Surrogate-model predictions

Pm-3m AuZn(111) on P4/mmm CoPt(001) by ML-predicted r2SCAN+rVV10 => work of separation W_sep 3.64 J/m^2
Pm-3n Mo3Si(110) on R-3m KHoS2(10-14) by ML-predicted r2SCAN+rVV10 (remark: this method failed a lab check: work of separation) => work of separation W_sep 1.78 J/m^2